Estimated by a model fitted to DFT

crystal & method & remark & work of separation [J/m²] \\
\hline
Th(100) (Fm-3m) with a Cs(110) (Im-3m) overlayer & ML-estimated r2SCAN+rVV10 & - & 0.46 \\
BiF$_{3}$(010) (Pnma) with a LaCu$_{2}$(0001) (P6/mmm) overlayer & ML-estimated r2SCAN+rVV10 & this method failed a lab check: work of separation & 3.49 \\
Cs(100) (Im-3m) with a RuAl(100) (Pm-3m) overlayer & ML-estimated r2SCAN+rVV10 & - & 1.5 \\
Nb$_{4}$AlC$_{3}$(0001) (P6$_{3}$/mmc) with a PdSi(111) (Pnma) overlayer & ML-estimated r2SCAN+rVV10 & - & 4.01 \\
Bi(0001) on Ta2O5(110) (B-type pentoxide structure) & ML-estimated r2SCAN+rVV10 & this method failed a lab check: a work of adhesion's change between two substrates & 0.43 \\
MgBr$_{2}$(0001) (P-3m1) with a BaAu$_{2}$P$_{4}$(011) (Fddd) overlayer & ML-estimated r2SCAN+rVV10 & - & 0.22 \\
CsS(011) (Immm) with a Gd$_{3}$NbO$_{7}$(111) (Cmcm) overlayer & ML-estimated r2SCAN+rVV10 & - & 0.97 \\
AgScO$_{2}$(0001) (R-3m) with a CuRhO$_{2}$(10-11) (R-3m) overlayer & ML-estimated r2SCAN+rVV10 & - & 1.53 \\
NbSb$_{2}$(20-1) (C2/m) with a SrAg$_{5}$(10-10) (P6/mmm) overlayer & ML-estimated r2SCAN+rVV10 & - & 1.81 \\
CdTe(110) (F-43m) with a Sc$_{2}$Si$_{2}$O$_{7}$(010) (C2/m) overlayer & ML-estimated r2SCAN+rVV10 & - & 0.56 \\
RbAgO(101) (I4/mmm) with a Ta$_{3}$N$_{5}$(001) (Cmcm) overlayer & ML-estimated r2SCAN+rVV10 & - & 1.18 \\
Hf(0001) on a Pd-terminated PdCoO$_{2}$(0001) substrate & ML-estimated r2SCAN+rVV10 & this method has passed no lab check, and failed one on pairs that react & 6.06 \\